Estimates for ideal, clean interfaces

Q: What does ML-r²SCAN+rVV10 give for SrPd$_5$(11-21) on hexagonal YSi$_2$(10-11)?
A: The separation work is 3.12 J/m^2.

Task: estimate the ML-r²SCAN+rVV10 result for Nb$_3$Sn(111) on PrPt$_2$(100).
Answer: separation work 3.61 J/m^2

Q: What does ML-r²SCAN+rVV10 give for Cu(110) on PrCd(100)?
A: The separation work is 2.65 J/m^2.

Task: estimate the ML-r²SCAN+rVV10 result for Pbcn Mo2C(101) on Pm-3m CoAl(110).
Answer: separation work 3.77 J/m^2

Q: What does ML-r²SCAN+rVV10 give for TiN(001) on CaO(001) (rock salt structure) (remark: this method failed a lab check: a work of adhesion's change between two substrates)?
A: The ideal work of separation (W$_{sep}$) is 0.69 J/m^2.

Q: What does ML-r²SCAN+rVV10 give for the CoSi(110) (FeSi type)–Pt(001) interface (remark: this method has passed no lab check, and failed one on pairs that react)?
A: The ideal work of separation (W$_{sep}$) is 4.2 J/m^2.

Task: estimate the ML-r²SCAN+rVV10 result for SiC$_2$N$_4$(110) on LiBr(110).
Answer: separation work 0.59 J/m^2

Q: What does ML-r²SCAN+rVV10 give for Tb(0001) on TbTe(100)?
A: The separation work is 1.31 J/m^2.

Q: What does ML-r²SCAN+rVV10 give for Mg(10-11) on TlAgTe(101) (remark: this method failed a lab check: work of separation)?
A: The separation work is 0.94 J/m^2.

Task: estimate the ML-r²SCAN+rVV10 result for TiGa$_3$(001) on Ba$_3$SnO(110).
Answer: separation work 1.06 J/m^2

Q: What does ML-r²SCAN+rVV10 give for TaO$_2$(101) on Ba$_3$As$_2$O$_8$(0001) (remark: this method failed a lab check: work of separation)?
A: The separation work is 0.51 J/m^2.

Task: estimate the ML-r²SCAN+rVV10 result for Fm-3m Rh(111) on P-3m1 CaMg2Sb2(0001) (remark: this method failed a lab check: work of separation).
Answer: separation work 2.19 J/m^2

Q: What does ML-r²SCAN+rVV10 give for P-43m Cu3VS4(100) on I41/a SrWO4(001)?
A: The separation work is 0.76 J/m^2.

Q: What does ML-r²SCAN+rVV10 give for the TiSi-terminated Ti$_5$Si$_3$(10−11) (Mn5Si3 type)–Pd(111) interface (remark: this method has passed no lab check, and failed one on pairs that react)?
A: The ideal work of separation (W$_{sep}$) is 4.54 J/m^2.

Task: estimate the ML-r²SCAN+rVV10 result for CuS$_2$(110) on NiSb$_2$(110).
Answer: separation work 1.28 J/m^2

Q: What does ML-r²SCAN+rVV10 give for CuInO$_2$(01-12) on cubic CdSe(110)?
A: The separation work is 0.94 J/m^2.

Q: What does ML-r²SCAN+rVV10 give for Ba$_4$As$_2$O(001) on SiO$_2$(100) [I-42d]?
A: The separation work is 1.24 J/m^2.

Q: What does ML-r²SCAN+rVV10 give for Co$_2$Si(100) on Ni$_3$Se$_2$(01-12)?
A: The separation work is 2.38 J/m^2.

Task: estimate the ML-r²SCAN+rVV10 result for PtSi(011) on Ti$_3$SiC$_2$(0001).
Answer: separation work 4.09 J/m^2

Q: What does ML-r²SCAN+rVV10 give for Pd(111) on OsAl$_2$(001) (remark: this method failed a lab check: work of separation)?
A: The separation work is 4.58 J/m^2.

Q: What does ML-r²SCAN+rVV10 give for NiSi$_3$P$_4$(101) on cubic ZnS(110)?
A: The separation work is 1.15 J/m^2.

Q: What does ML-r²SCAN+rVV10 give for WSe$_2$(0001) on BP(111)A?
A: The separation work is 0.68 J/m^2.

Task: estimate the ML-r²SCAN+rVV10 result for ZnF$_2$(101) on BAs(111)A.
Answer: separation work 0.61 J/m^2

Task: estimate the ML-r²SCAN+rVV10 result for PtO$_2$(100) on InSb(110).
Answer: separation work 2.25 J/m^2